Machine-learning estimates, not calculations

[ML-HSE06] tungstenite (WS2) (P63/mmc), Cu-on-W substitution and Re at a site normally held by W on neighbouring sites (remark: shallow levels aren't counted): CBM-referenced depth of ε(-1/-2) = 0.52 eV
[ML-HSE06] monoclinic ZrO2 (P21/c), La replacing a Zr atom paired with a Be atom at an interstitial site: binding energy at E_F = mid-gap = 0.62 eV
[ML-estimated HSE06] C-type Sc2O3, Li on Sc's site next to Ti on Sc's site: stabilization energy of the pair in Li_Sc(-2) + Ti_Sc(+1) → Li_Sc–Ti_Sc(-1) = 0.75 eV
[ML-predicted HSE06] wurtzite ZnO (P63mc), complex of silver replacing a zinc atom and a fluorine interstitial: complex binding energy with E_F at the valence band's top = 0.23 eV
[surrogate HSE06] wurtzite AlN (P63mc), complex of the Si-on-N substitution and the Na_i defect at nearest-neighbour separation: binding energy for Si_N(+3) + Na_i(+1) → Si_N–Na_i(+4) = -0.7 eV
[ML-HSE06] monoclinic HfO2, single N atom replacing O and the Hf vacancy on neighbouring sites: binding energy when E_F lies at the host's own trapped hole's level = 3.74 eV
[ML-estimated HSE06] α-quartz SiO2 (P3221), interstitial Be beside Al replacing a Si atom: defect-pair binding energy for Al_Si(-1) + Be_i(+2) → Al_Si–Be_i(+1) = 2.89 eV
[ML-predicted r2SCAN] Al2O3 (C2/m), F migration by the interstitial mechanism, θ-phase, charge +1: activation energy for migration = 1.33 eV
[surrogate HSE06 hybrid DFT] Si, pair made of vanadium at an interstitial site and a native Si interstitial (remark: shallow levels aren't counted): E(0/-1) - E_VBM = 1.1 eV
[ML-HSE06] 3C-SiC, interstitial Cl atom adjacent to one S atom in place of a host C atom (remark: shallow levels aren't counted): +3/+1 transition level relative to the CBM (downward) = 1.29 eV
[ML-estimated HSE06] SiGe (F-43m), diffusing La interstitials [+1], ordered zinc-blende: activation energy for migration = 1.68 eV
[ML-estimated HSE06] β-Ga2O3, Cd on Ga's site next to Sn on Ga's site: Fermi-level-dependent binding energy at the host's own trapped hole's level = -0.23 eV
[ML-predicted HSE06] WSe2 (P63/mmc), Ta migration by the interstitial mechanism, bulk 2H, charge -1: diffusion barrier = 1.64 eV
[ML-predicted HSE06] orthorhombic Si2N2O, 0 state of C_i: activation energy for migration = 1.96 eV
[ML-predicted HSE06] rutile SnO2, nearest-neighbour configuration of C at a site normally held by O and a single Mn interstitial: binding energy for C_O(-1) + Mn_i(+1) → C_O–Mn_i(0) = 1.84 eV
[estimated HSE06] rutile (TiO2), Mg_Ti-Zr_Ti pair (remark: shallow levels aren't counted): transition level above valence band (0/-2) = 0.46 eV